Approximate values from a learned model for materials that may not exist (not first-principles results)

Compound  Functional  Remark  Interfacial work of separation [J/m2]
Fm-3m PbF2(110) on I4/mmm SrO2(001)  ML-r2SCAN+rVV10  this method failed a lab check  0.46
CaCrO4(101)/Y2O3(110) junction  ML-r2SCAN+rVV10  this method failed a lab check  1.23
Pbca PdSe2(001) on Fm-3m Xe(111)  ML-r2SCAN+rVV10  this method failed a lab check  0.18
I-42d CuGaSe2(110) on Pnma Cs2S(100)  ML-r2SCAN+rVV10  this method failed a lab check  0.33
Pm-3m MgAu(100) on I-4 Cu2ZnSnS4(100)  ML-r2SCAN+rVV10  this method failed a lab check  1.74
ZrGeO4(001)/HfSe2(0001) junction  ML-r2SCAN+rVV10  this method failed a lab check  0.32
P4/nmm PrOCl(001) on P4/nmm BaHfN2(001)  ML-r2SCAN+rVV10  this method failed a lab check  0.34
TiN(100)/Mo2B(101) junction, lattice match 2  ML-r2SCAN+rVV10  this method failed a lab check  2.88
β-W(110)/cubic CdS(110) junction  ML-r2SCAN+rVV10  this method failed a lab check  2.50
Zr9S2(001)/TiN(100) junction, lattice match 2  ML-r2SCAN+rVV10  this method failed a lab check  2.80
SrS(100)/KSmS2(10-14) junction  ML-r2SCAN+rVV10  this method failed a lab check  0.78
R-3c AlF3(01-12) on P-3m1 ZrSe2(0001)  ML-r2SCAN+rVV10  this method failed a lab check  0.18
Ti2AlN(0001)/LaCuO2(01-12) junction  ML-r2SCAN+rVV10  this method failed a lab check  2.84
TiAl3(001)/Hf5Te4(110) junction, lattice match 2  ML-r2SCAN+rVV10  this method failed a lab check  1.78
R-3m Y2C(10-14) on R-3m B(10-11), fit 2  ML-r2SCAN+rVV10  this method failed a lab check  3.34
CoSn2(100)/fcc Co(100) junction  ML-r2SCAN+rVV10  this method failed a lab check  2.62
SrTa2O6(001)/CuInSe2(101) junction  ML-r2SCAN+rVV10  this method failed a lab check  0.57
YZn(100)/SrMg2N2(0001) junction  ML-r2SCAN+rVV10  this method failed a lab check  1.51
TiAl3(112)/TiGa3(001) junction  ML-r2SCAN+rVV10  this method failed a lab check  3.33
Rh(111)/Ti5Te4(110) junction  ML-r2SCAN+rVV10  this method failed a lab check  2.50
NbAs2(10-1)/Ir(100) junction  ML-r2SCAN+rVV10  this method failed a lab check  3.29
P-3m1 PtTe2(0001) on Fm-3m Au(111)  ML-r2SCAN+rVV10  this method failed a lab check  1.11
SrO2(001)/SnSe2(0001) junction  ML-r2SCAN+rVV10  this method failed a lab check  0.34
PrPt2(111)/LaOS(110) junction  ML-r2SCAN+rVV10  this method failed a lab check  2.45